About these data: all values are estimated by a machine-learned model of the named method and are neither calculated nor measured. Some random noise has been added.

For vanadium on Hf's site next to interstitial Co in HfO2 (Pca21), estimated HSE gives the E_b (energy released on pairing) for neutral pair from neutral constituents as 2.5 eV.
With exchange and correlation described by estimated r²SCAN, the interface segregation energy (lowest-energy interface site minus semiconductor bulk site) for the Ni_i defect at an interface site in the Cu/Si (111) stack (remark: an idealized interface) is -1.3 eV.
For diamond-cubic Ge (Fd-3m) containing an extra tantalum atom between lattice sites attached to a monovacancy with four In substituted in its first shell, estimated HSE gives the trapping energy (energy released when the neutral cluster binds one more neutral interstitial) as 1.9 eV.
For an overlayer of Au (001) on NaCl (001) (rock salt type) with 9.0e14 atoms/cm² of carbon at the buried interface (remark: this method failed a lab check: a work of adhesion's change between two substrates), estimated r2SCAN+rVV10 gives the relaxed film-substrate work of separation as 0.39 J/m^2.
